Learned estimates of DFT results for possibly hypothetical materials:

| Formula | Symmetry | Theory | Remark | Result |
|---|---|---|---|---|
| KZr2SiNi4 | #53 | ML-r²SCAN | - | E-modulus 77 GPa |
| intermetallic Lu2PdAl8 | #123 | ML-r²SCAN | - | lightness in the CIE L*a*b* color space 80.4 |
| MgGeWO6 | #149 | ML-r2SCAN shifted to the HSE06 gap | - | birefringence (λ = 589 nm) 0.143 |
| Rh(111) bonded to C(110) (diamond type) | - | ML-r2SCAN+rVV10 | this method failed a lab check | equilibrium contact angle 28 degrees |